ML estimates for real and hypothetical materials (not first-principles results).

Li4MgGe2S7 [Cc], temperature: 300
functional: ML-DFT-r2SCAN
isotopically pure average lattice thermal conductivity at 300 K (r2SCAN, BTE): 3.9 W m-1 K-1